Surrogate-model predictions for possibly hypothetical materials.

When the Hg2K(0 1 3) surface (Imma) is calculated with ML-r2SCAN meta-GGA, the workfunction is 2.64 eV.

We ran ML-r2SCAN meta-GGA on Zr3Mo on amorphous Al2O3 with 7 O/nm² between them (remark: a learned potential made the glass) and found that its unrelaxed W_ad is 2.56 J/m^2.

We ran ML-r2SCAN meta-GGA on the Zn2AuNi12V(1 1 2) surface (C2/m) and found that its r2SCAN-calculated adsorption energy E_ads for OH is -1.08 eV.

We ran ML-r2SCAN meta-GGA on pyrite-type zinc disulfide and found that its κ_L (avg., isotopically pure, 300 K, r2SCAN-BTE) is 2.86 W m⁻¹ K⁻¹.

We ran ML-r2SCAN meta-GGA on dicalcium nitride hydride (Pmmn) and found that its estimated electronic band gap is 2.03 eV.

We ran ML-r2SCAN meta-GGA on the Ga3Sc2(0 1 0) surface (Cmcm) and found that its surface energy σ is 0.99 J/m^2.

When Bi(0001) on SiO2(100) (rutile structure) is calculated with ML-r²SCAN+rVV10 with HSE06 band edges, the n-SBH is 2.01 eV.

When CrBiI6 (C2) is calculated with ML-HSE06 hybrid DFT, the electronic dielectric constant is 5.87.

We ran ML-DFT (PBEsol) on Pd5RhBa8 (I-4) and found that its electron-phonon resistivity at 300 K is 72 μΩ cm.

We ran ML-r²SCAN+rVV10 with HSE06 band edges on Pd(001) on ZnF2(110) (rutile structure) and found that its n-SBH is 1.85 eV.

When Au2RhY3 (P4/mmm) is calculated with ML-r2SCAN meta-GGA, the B_0 is 100 GPa.

We ran ML-r2SCAN meta-GGA on SiMo deposited on a-ZrO2 (remark: a learned potential made the glass; this method failed a lab check) and found that its gate electrode EWF is 4.06 eV.

We ran ML-r2SCAN meta-GGA on lanthanum dialuminide (P6/mmm) and found that its shear modulus of elasticity is 50 GPa.

We ran ML-G0W0 with spin-orbit coupling on ThAs8O18 (C2/c) and found that its estimated electronic band gap is 6.34 eV.

We ran ML-r²SCAN and HSE06 on ordered NiHf0.5Zr0.5S3 (P-4) and found that its electronic dielectric constant is 9.7.

We ran ML-HSE06 with spin–orbit coupling on Si/In0.625Al0.375As on In0.8125Al0.1875As(110) (remark: this method failed a lab check) and found that its VBO (Si relative to In0.625Al0.375As) is 0.30 eV.

When the orthorhombic Nb3B4 (001)/paraelectric BaAl2O4 (0001) contact is calculated with ML-r²SCAN+rVV10 with HSE06 band edges (remark: this method failed a lab check), the n-SBH is 1.08 eV.

We ran ML-HSE06 with spin–orbit coupling on the CdxMg1−xSe (x = 0.125)–HgxCd1−xSe (x = 0.5) heterointerface (substrate: InAs0.5P0.5(001)) (remark: this method failed a lab check) and found that its VBO (Cd0.125Mg0.875Se relative to Hg0.5Cd0.5Se) is -0.97 eV.

We ran ML-r²SCAN+rVV10 on a-GeTeSe (atomic ratio Ge:Te:Se = 23:17:60) (remark: a learned potential made the glass) and found that its formation energy per atom (E_form) is -0.11 eV per atom.

When the Rh3PdNi3CuTi(1 -1 0) surface (P1) is calculated with an ML model of the study of adsorption in HSE06 (starting from r²SCAN's structures), the HSE06 adsorption energy of CO is -2.15 eV.

When the (10-10) surface of W2IrAl3 (P63/mmc) is calculated with ML-r2SCAN meta-GGA, the workfunction is 4.26 eV.

We ran ML-PBEsol with spin–orbit coupling on SnZnNi (I4/mmm) and found that its electron-phonon resistivity at 300 K is 11.4 μΩ cm.

We ran ML-r2SCAN meta-GGA on the Sn2PdAlLa(0 0 1) surface (P2_1/m) and found that its workfunction is 4.18 eV.

We ran ML-r2SCAN meta-GGA on Tc4ZrGe2 (Cmmm) and found that its estimated electronic band gap is 0.00 eV.

We ran an ML model of a learned potential on amorphous SiTiOx (Si:Ti = 64:36) and found that its specific mass is 2.65 g cm⁻³.

We ran ML-r²SCAN+rVV10 with HSE06 band edges on Se on Ac's site in AcAsSe (Cm) (in the growth that favours it most) (remark: further charges may be stable) and found that its defect formation energy at mid-gap is 2.36 eV.

When OsAg2NaCl8 (Pm-3m) is calculated with ML-r²SCAN+rVV10, the estimated electronic band gap is 0.00 eV.

When a-In23.9Si12.3Ge1.1O62.7 is calculated with ML-r2SCAN meta-GGA (remark: a learned potential made the glass), the dielectric constant κ (static) is 11.4.

We ran ML-r²SCAN+rVV10 on NiAl(110) on LiCl(001) (rock salt structure) (remark: this method failed a lab check) and found that its interface separation energy is 0.25 J/m^2.

When the RuWSi(1 0 0) surface (Pnma) is calculated with ML-r2SCAN meta-GGA, the workfunction is 4.42 eV.

We ran ML-r²SCAN with HSE06's shift on amorphous Si0.79P0.14In0.07Ox (remark: a learned potential made the glass; this method failed a lab check) and found that its estimated Tauc optical gap is 5.88 eV.

We ran ML-r2SCAN meta-GGA on CeO5Se (C2/c) and found that its effective hole mass is 3.22 m0.